Values estimated by a neural network for real and hypothetical materials (not first-principles results).

ML-DFT-r2SCAN run on Ba2RuO3 in C2/m, No. 12 finished: largest atomic moment = 0.92 μB
ML-r²SCAN+rVV10 run on Pd(111) on TiO2-ended SrTiO3(001) (cubic perovskite structure) (remark: this method failed a lab check) finished: work of adhesion (at most twice the metal's surface energy) = 1.38 J/m²